About these data: all values are estimated by a machine-learned model of the named method and are neither calculated nor measured. Some random noise has been added.

Estimated binding energy of the added interstitial for the complex formed when Au at an interstitial site joins the Ga3V cluster in diamond-cubic Ge (Fd-3m) (remark: all defects neutral) (surrogate hybrid DFT (HSE06)): about 4.28 eV.
Surrogate hybrid DFT (HSE06) | the Na-Au pair (Na_Ge–Au_i) in zincblende Si0.5Ge0.5 (an ordered alloy) | association energy (positive = bound) for neutral defects | about 3.2 eV
For the interstitial trapping energy of the defect in diamond-cubic Ge (Fd-3m) made by adding interstitial Cr to the vacancy-dopant cluster B2V (remark: all defects neutral), surrogate hybrid DFT (HSE06) yields 4.20 eV.
If you need the E$_{bind}$ (positive if bound) for neutral pair from neutral constituents for In on Ge's site next to interstitial Pt in zinc-blende SiGe (F-43m, an ordered alloy), surrogate hybrid DFT (HSE06) gives about 1.6 eV.
Surrogate hybrid DFT (HSE06) puts the binding energy (positive if they attract) (between neutral defects) for Mg on Si's site next to Zr on Si's site in diamond cubic Si (Fd-3m) at 2.0 eV.
Question: For the Ge-Re pair (Ge(Si)–Re(Si)) in elemental silicon, what is the association energy for neutral pair from neutral constituents (energy cost of separating the pair) in surrogate hybrid DFT (HSE06)? Answer: 0.2 eV.
The surrogate hybrid DFT (HSE06) value of the interstitial detachment energy (cost of moving the added interstitial far from the cluster, all species neutral) for the complex formed when an interstitial Al atom joins the vacancy-centred As4V cluster in diamond-cubic Ge (Fd-3m, cubic) is 3.6 eV.
The surrogate hybrid DFT (HSE06) result for the binding energy of the added interstitial of interstitial Nb held at a vacancy whose nearest neighbours include four Ga in Ge (remark: all defects neutral) is 2.4 eV.
Method: surrogate hybrid DFT (HSE06); property: association energy for neutral pair from neutral constituents (energy released on pairing); structure: a defect pair of a H dopant on a Si site and a Ta dopant on a Ge site in zinc-blende SiGe (F$\bar{4}$3m, chemically ordered alloy); value: 2.86 eV.
The surrogate hybrid DFT (HSE06) value of the association energy (neutral pair from neutral constituents, isolated defects minus complex) for the (Nb_i–Li_Ge) defect complex in α-germanium is about 2.3 eV.
In the surrogate hybrid DFT (HSE06) description of Cu on Ge's site next to interstitial Pd in diamond-cubic Ge (Fd-3m), the pair binding energy for neutral pair from neutral constituents (energy cost of separating the pair) is about 1.5 eV.
